Surrogate-model predictions

Diffusion of the C_{Se}-V_{Se} complex in zinc(II) selenide (neutral) was studied in estimated DFT (r2SCAN), where its migration barrier equals 2 eV. Within ML-hybrid DFT (HSE06), the tungsten-tin pair (W_{Al}–Sn_{Al}) in alpha-aluminum oxide (remark: shallow levels aren't counted) is found to have an E(+3/+4) - E_VBM of 1.88 eV. The vacancy-phosphorus pair (V_{Al}–P_{N}) in aluminum nitride was studied in ML-estimated hybrid DFT (HSE06), where its binding energy of the complex ((P_{N}-V_{Al})′′′ formed from P_{N}× + V_{Al}′′′, > 0 is attractive) equals 1.14 eV. The cobalt-carbon pair (Co_{i}–C_{O}) in wurtzite beryllia was studied in estimated hybrid DFT (HSE06) (remark: shallow levels aren't counted), where its E(-3/-1) - E_VBM equals 8.91 eV. Within ML-estimated DFT (r2SCAN), W migration by the vacancy mechanism in ZnTe in F-43m (zinc-blende, on Zn's site, paired with a vacancy of Zn, charge 0) is found to have a migration barrier of 1.73 eV. The tungsten-nitrogen pair (W_{Zr}–N_{O}) in monoclinic zirconium dioxide in P21/c, no. 14 was studied in ML-hybrid DFT (HSE06), where its binding energy of the complex ((N_{O}-W_{Zr})••••••• formed from N_{O}••••• + W_{Zr}••, > 0 is attractive) equals -1.51 eV. The nitrogen-chlorine pair (N_{i}–Cl_{i}) in indium(III) phosphide was studied in ML-estimated hybrid DFT (HSE06), where its binding energy of the complex ((Cl_{i}-N_{i})• formed from Cl_{i}• + N_{i}×, > 0 is attractive) equals 0.74 eV. Within ML-predicted hybrid DFT (HSE06), the copper-zirconium pair (Cu_{i}–Zr_{Zn}) in zinc(II) oxide (remark: shallow levels aren't counted) is found to have an E(+1/+3) - E_VBM of 2.33 eV. Na_{i} diffusion in yttria in Ia-3, no. 206 (bixbyite, +1 charge state) was studied in estimated hybrid DFT (HSE06), where its migration barrier equals 1.4 eV. Within ML-estimated hybrid DFT (HSE06), the manganese-carbon pair (Mn_{B}–C_{N}) in c-boron nitride (remark: shallow levels aren't counted) is found to have an E_CBM - E(-1/0) of 2.7 eV. The zirconium-oxygen pair (Zr_{Si}–O_{Si}) in disilicon dinitride oxide in Cmc21, no. 36 was studied in surrogate hybrid DFT (HSE06), where its binding energy of the complex ((O_{Si}-Zr_{Si})′′′′ formed from O_{Si}′′′ + Zr_{Si}′, > 0 is attractive) equals 1.59 eV. The yttrium-phosphorus pair (Y_{Zr}–P_{O}) in HZO in Pc, no. 7 (chemically ordered alloy) was studied in ML-predicted hybrid DFT (HSE06), where its binding energy of the complex ((P_{O}-Y_{Zr})′′ formed from P_{O}′ + Y_{Zr}′, > 0 is attractive) equals -0.25 eV. Within ML-predicted hybrid DFT (HSE06), the iron-aluminum pair (Fe_{Sn}–Al_{Sn}) in α-stannous oxide is found to have a binding energy of the complex ((Al_{Sn}-Fe_{Sn})× formed from Al_{Sn}′ + Fe_{Sn}•, > 0 is attractive) of 0.31 eV. As on O's site next to Ti on Ga's site in beta-Ga2O3 in C2/m was studied in ML-estimated hybrid DFT (HSE06), where its binding energy of the complex (neutral defects, > 0 is attractive) equals 1.46 eV. Pt on Si's site next to interstitial N in diamond cubic Si in Fd-3m was studied in surrogate hybrid DFT (HSE06), where its binding energy of the complex ((Pt_{Si}-N_{i})′ formed from Pt_{Si}′ + N_{i}×, > 0 is attractive) equals 1.62 eV. The silicon-gallium pair (Si_{Mo}–Ga_{Mo}) in 2H-molybdenum disulphide was studied in estimated hybrid DFT (HSE06), where its binding energy of the complex ((Ga_{Mo}-Si_{Mo})′′′ formed from Ga_{Mo}′′ + Si_{Mo}′, > 0 is attractive) equals -0.1 eV.